Estimates for ideal, clean interfaces

According to ML-estimated r²SCAN+rVV10, P21/m MoTe2(001) on Pnma BaCu2Se2(001) (remark: this method failed a lab check: work of separation) has a work of separation (WoS) of 0.49 J/m^2. According to ML-estimated r²SCAN+rVV10, hexagonal TaB2(10-12) with a hexagonal LaCu2(10-10) overlayer has a work of separation (WoS) of 3.07 J/m^2. At the ML-estimated r²SCAN+rVV10 level, Fm-3m LaSb(100) on R-3m CdCl2(0001) (remark: this method failed a lab check: work of separation) shows a work of separation (WoS) of 0.24 J/m^2. At the ML-estimated r²SCAN+rVV10 level, tetragonal Ba2Nb5O9(001) with an orthorhombic PtSi(100) overlayer shows a work of separation (WoS) of 1.58 J/m^2. According to ML-estimated r²SCAN+rVV10, P3221 SiO2(10-10) on Pnma GdAlO3(001) has a work of separation (WoS) of 3.18 J/m^2. At the ML-estimated r²SCAN+rVV10 level, P213 FeSi(100) on Pnma GaO2H(100) shows a work of separation (WoS) of 1.04 J/m^2. At the ML-estimated r²SCAN+rVV10 level, cubic CoAl(110) with a C49 ZrSi2(021) overlayer shows a work of separation (WoS) of 3.38 J/m^2. At the ML-estimated r²SCAN+rVV10 level, tetragonal Cu2S(100) with a tetragonal CaHCl(001) overlayer shows a work of separation (WoS) of 0.3 J/m^2. According to ML-estimated r²SCAN+rVV10, P4/mmm MnPt(110) on P63/mmc ScTe(10-13) has a work of separation (WoS) of 2.47 J/m^2. At the ML-estimated r²SCAN+rVV10 level, hexagonal WC(10-10) with a hexagonal MgB2(10-11) overlayer shows a work of separation (WoS) of 3.46 J/m^2. At the ML-estimated r²SCAN+rVV10 level, CsCl-type ThTe(111) with a monoclinic MoO2(100) overlayer shows a work of separation (WoS) of 2.83 J/m^2. According to ML-estimated r²SCAN+rVV10, α-BiNbO4(100) with a monoclinic Ni3Sn4(100) overlayer (remark: this method failed a lab check: work of separation) has a work of separation (WoS) of 1.43 J/m^2.